Estimates, from a fitted model

Each compound, then its ML-estimated average volume per atom [Å³ per atom]
CsNbP2O7.84S0.16, 16.63
MoNi, 13.07
H₂PbBrNO, 16.02
Ba4P6N12S, 15.04
C₉Br₈ [P-1, No. 2], 21.2
Li₂CuSi₄H₈O₁₄, 9.92
KCuC3S3N3, 19.48
PrPd₀.₈₅Fe₀.₁₅Pb, 23.9
BaHCSO5, 13.43
As₁₀In₆Nb₂Rb₁₃, 33.8
Ba5Si2SO12, 16.71
SrGd4Si3, 26.2
K₂CoH₁₂Se₂O₁₄, 11.07
CsSb1.2Ta1.8O5, 17.52
RbCuBP₂O₈, 13.08
BaCa₃Sb₃O₁₂, 13.02
Sn₄C, 25.5
Bi₂O₁₆Sr₃Ta₄, 13.86
Ag₃Al₄P₂O₈F₉, 12.01
InPbSe, 29.6
NaTeH12N4, 11.15
PSeCl, 26.4
Hf2NiH2N4, 9.55
SnBr₄O₆F₂, 18.96